ML-r2SCAN meta-GGA gives SnCd2Y (P4/mmm) a bulk modulus B0 of 65 GPa.

an ML model of a dielectric-dependent hybrid+SOC predicts that a K0.5Na0.5TaO3/KTaO3 heterostructure (substrate: BaZr0.75Sn0.25O3(001)) (remark: this method failed a lab check) has a barrier height for holes going from K0.5Na0.5TaO3 to KTaO3 of 0.04 eV.